ML estimates for possibly hypothetical materials

ML-RPBE gives the Zr₆NaN₃S₆ (0001) surface (#162) a RPBE adsorption energy of S of 0.80 eV.
ML-RPBE predicts that the (001) surface of Hf8C3N4 (C2/m) has a RPBE adsorption energy of H of -0.61 eV.